Estimated by a model fitted to DFT

At the surrogate HSE06 level, the Cl–Mg complex (ClAs–MgGa) in GaAs (gallium(III) arsenide) shows an Eb for Cl_As (q = +2) + Mg_Ga (q = -1) → (Cl_As–Mg_Ga) (q = +1) (> 0 is attractive) of 1.21 eV.

According to ML-predicted HSE06, interstitial Cu next to interstitial vanadium (V, which isn't a vacancy) in wurtzite ZnO (P63mc) has an Eb for Cuᵢ (q = +1) + vanadiumᵢ (q = +2) → (Cuᵢ–vanadiumᵢ) (q = +3) (> 0 is attractive) of -0.64 eV.

According to ML-estimated HSE06, Fe replacing Al paired with an interstitial vanadium atom in theta-aluminium oxide has an Eb for Fe_Al (q = 0) + vanadiumᵢ (q = +2) → (Fe_Al–vanadiumᵢ) (q = +2) (> 0 is attractive) of 0.27 eV.

According to estimated HSE06, the Be–Ge complex (Be_Ge–Geᵢ) in Ge (germanium) has an Eb for Be_Ge (q = -2) + Geᵢ (q = +2) → (Be_Ge–Geᵢ) (q = 0) (> 0 is attractive) of 1.88 eV.